A fitted model's guesses for possibly hypothetical materials:

Sc2ZrTaN5 (space group Cmcm, No. 63), (130) facet by ML-r2SCAN => ionisation energy 3.95 eV
P21/m Bi2In4S9(100) with a P-3m1 ZrSe2(0001) overlayer by ML-r2SCAN+rVV10 with HSE06 band edges => valence band offset of ZrSe2 with respect to Bi2In4S9 1.19 eV
P-3m1 SiTe2(01-11) deposited on Fm-3m MgO(100) by ML-r2SCAN+rVV10 with HSE06 band edges (remark: this method failed a lab check) => electron barrier height 5.04 eV
Fd-3m La2Zr2O7(110) on Fm-3m Cu(100) by ML-r2SCAN+rVV10 (remark: this method failed a lab check) => work of separation per unit area 0.94 J m⁻²
BaYCuTe3 (space group Cmcm, No. 63), Mg_Y center, in the growth that favours it most by ML-r2SCAN+rVV10 with HSE06 band edges (remark: further charges may be stable) => defect formation energy E^f for a mid-gap Fermi level 0.14 eV
BaLaV2O6 (space group P2, No. 3) by ML-r2SCAN+U => hole effective mass mh* 3.3 m_0
BaIn2Se4 (space group Fddd, No. 70), Fe_In center by ML-r2SCAN+rVV10 with HSE06 band edges (remark: further charges may be stable) => (+1/0) level relative to the valence band maximum 0.22 eV
Y8ZnIn3 (space group P63mc) by ML-r2SCAN => modulus of rigidity 30.9 GPa
K2BeF4 (potassium tetrafluoroberyllate) (space group Pnma, No. 62) by ML-r2SCAN+rVV10 => hole effective mass mh* 11.2 m_0
AcZrNbO6 (space group P-31c, No. 163) by ML-PBE0 => static relative permittivity 25.5
ZnSe/Ga0.6875Al0.3125As heterojunction, coherently strained to (001)-oriented Hg0.0625Zn0.9375Se by ML-HSE06+SOC (remark: this method failed a lab check) => conduction band offset of Al0.3125Ga0.6875As with respect to ZnSe 0.15 eV
Sr2PdI6 (space group C2/m) by ML-optB86b-vdW => formation enthalpy -1.14 eV/atom
amorphous Hf60Ca23W17 oxide by ML-r2SCAN (remark: a learned potential made the glass) => zero-frequency dielectric constant 16.0
Ca6NiSb2 (space group P-62m, No. 189) by ML-r2SCAN+rVV10 => modulus of rigidity 23.3 GPa
Pmc21 InGaN2(100) [wurtzite (11-20)] on P-3m1 BaMg2As2(10-11) by ML-r2SCAN+rVV10 with HSE06 band edges => valence band offset of InGaN2 with respect to BaMg2As2 -0.66 eV
Fm-3m CaF2(110)/I41/a CaMoO4(001) interface by ML-r2SCAN+rVV10 (remark: this method failed a lab check) => work of separation per unit area 0.68 J m⁻²